Machine-learning estimates for real and hypothetical materials (not calculations).

ML-HSE06 + SOC run on Al0.25Ga0.75N/In0.1875Al0.8125N on GaN(0001) (remark: this method failed a lab check) finished: valence band discontinuity ΔEv (positive if higher in the first layer) = 0.11 eV
ML-r2SCAN run on ZnZrTeO6 (P-31c) (remark: without LO-TO splitting) finished: highest Γ-point phonon frequency = 716 cm-1
ML-r2SCAN+rVV10 with HSE06 band edges run on In7AlSb8 (F-43m), Sb vacancy (remark: further charges may be stable) finished: (0/+) charge transition level above the VBM = 0.43 eV
ML-r2SCAN run on Ti2Cu6Ni3Os6Pd (Fd-3m) finished: estimated band gap = 0.00 eV